LaYAg8Ge2 [P6/mmm]
functional: ML-r2SCAN
bulk modulus: 88 GPa

Sr-Mg-In compound SrMg3In2 [#12]
functional: ML-r2SCAN
estimated electronic band gap: 0.0 eV

amorphous Si47Al36La17 oxynitride with 23% N
functional: ML-r2SCAN
remark: a learned potential made the glass
zero-frequency dielectric constant: 10

TeSb2S6 [#5]
functional: ML-r2SCAN+rVV10
bulk modulus: 23 GPa